Surrogate-model predictions (not simulated directly):

We ran ML-r²SCAN and r²SCAN+rVV10 on FeAs2Se4S (P212121, #19) and found that its ε_inf is 10.4.
When a-SiO2/(Be,Bi)O_x/a-HfO2 (Be:Bi = 75:25 in the interlayer) is calculated with ML-r2SCAN meta-GGA (remark: a learned potential made the glass; this method failed a lab check; the HfO2 is largely crystalline), the V_th shift is -0.178 V.
We ran ML-r²SCAN+rVV10 with HSE06 band edges on the interface between CuPd (110) and α-cristobalite-structured SiO2 (101) and found that its n-type SBH is 4.00 eV.
When a LaCd (100) [Pm-3m]/YCrO3 (100) [Pnma] junction is calculated with ML-r²SCAN+rVV10 (remark: this method failed a lab check), the ideal work of separation is 2.60 J/m2.
When melt-quenched amorphous LaBaOx (La:Ba = 59:41) is calculated with ML-r²SCAN+rVV10 (remark: a learned potential made the glass), the per-atom formation energy is -3.32 eV atom⁻¹.
When the K5GeAs3 (001) surface (Pnma, #62) (from the bulk band edges) is calculated with ML-r²SCAN+rVV10, the ionization energy is 2.29 eV.
We ran ML-r²SCAN+U on the Cu(SbF4)2 (13-3) surface (C2/c, #15) (from the bulk band edges) and found that its ionization energy is 7.78 eV.
We ran ML-r2SCAN meta-GGA on TaW on amorphous ZrO2 (remark: a learned potential made the glass) and found that its unrelaxed W_sep is 3.56 J/m2.
When the (2-1-11) surface of Ge2Se3 (P-31m) is calculated with ML-r²SCAN+rVV10, the specific surface energy is 0.29 J/m2.
When a-Sc–Y (82 at.% Sc and 18 at.% Y, ρ = 2.248 g/cm³) is calculated with ML-r²SCAN+rVV10 (remark: a learned potential made the glass), the per-atom formation energy is 0.18 eV atom⁻¹.
We ran ML-r2SCAN meta-GGA on the Cu21W11Te4S40 (001) surface (C2, #5) and found that its specific surface energy is 0.12 J/m2.
We ran ML-r²SCAN+D4 on the Y4AgS2 (001) surface (Cmcm, #63) and found that its workfunction is 3.19 eV.
When NaMg2GaTe4 (I-42m, #121) is calculated with ML-r²SCANh, the estimated VBM–CBM gap is 2.80 eV.
We ran ML-r2SCAN meta-GGA on Ba15MgSn8O32 (Cm, #8) (at 300 K) and found that its κ_L (isotopically pure) is 2.45 W m-1 K-1.
When the (221) surface of Ca3Sb (Pm-3n) is calculated with ML-r2SCAN meta-GGA, the specific surface energy is 0.55 J/m2.
We ran ML-r2SCAN meta-GGA on Al and Mo on each other's sites in Mo3Al2Si (P4132) (charge: 0) and found that its E_f (close antisite pair) is 1.04 eV.